Estimated by a model fitted to DFT

formula	method	remark	work of separation [J m-2]
TaTe2(20-1)/t-HfO2(101) junction	surrogate r2SCAN+rVV10	this method failed a lab check: work of separation	0.5